Compound & Space group & Case & Functional & Remark & Result \\
\hline
amorphous SiO2/HfO2 with an oxide layer of 50% B and 50% Ca & - & - & ML-r²SCAN & a learned potential made the glass; this method failed a lab check; the HfO2 is largely crystalline & threshold shift -0.605 V \\
Sr5Al2InSn2As9 & C2/m & Sr migration by the vacancy mechanism, charge: 2, path: the easiest & ML-r2SCAN+rVV10 on a learned potential's paths & - & migration barrier 0.93 eV \\
Zn$_{0.625}$Cd$_{0.375}$S$_{0.5}$Se$_{0.5}$/GaP interface, pseudomorphic on GaAs(001) & - & - & ML-HSE06 with spin–orbit coupling & this method failed a lab check & hole barrier from the first layer into the second -0.77 eV \\
amorphous Sc47Ti40Ge13 oxide & - & - & ML-r²SCAN & a learned potential made the glass & formation energy -3.05 eV/atom \\
In$_{3}$Zr$_{6}$Te$_{4}$S$_{2}$ & P1 & - & ML-r²SCAN & - & energy of formation -1.00 eV/atom \\
Ia-3d Y3Al5O12(110) on R-3m Al4C3(0001) & - & - & ML-r2SCAN+rVV10 with HSE06 band edges & - & valence offset (film less substrate) -3.18 eV \\
Y2Zn4HfO4S5 & P-4m2 & neutral O vacancy, O-rich & ML-r²SCAN & - & defect formation energy 6.73 eV \\
a-Si$_{0.7}$Al$_{0.3}$O$_{1.35}$N$_{0.34}$/GaN interface & - & - & ML-r2SCAN with hybrid band edges & a learned potential made the glass; this method failed a lab check & electron barrier 3.44 eV \\
In$_{0.3125}$Al$_{0.5}$Ga$_{0.1875}$N/Al$_{0.5}$Ga$_{0.5}$N interface, pseudomorphic on AlN(0001) & - & - & ML-HSE06 with spin–orbit coupling & this method failed a lab check & electron barrier from the first layer into the second 1.09 eV \\
In$_{3}$HgNaSb$_{4}$ & P$\bar{4}$3m & - & ML-r2SCAN+rVV10 & - & energy of formation -0.17 eV/atom \\
Hg$_{3}$Se$_{2}$S & Cc & - & ML-r2SCAN+rVV10 & - & bulk modulus 55 GPa \\
Cu$_{2}$LaO$_{4}$ (010) & Cmmm & - & ML-r²SCAN & - & surface energy 0.64 J/m2 \\